Surrogate-model predictions

1. P-31c Ti6O(10-10) on I4/mcm W5Si3(100): ML-estimated r2SCAN+rVV10 work of separation 5.23 J/m²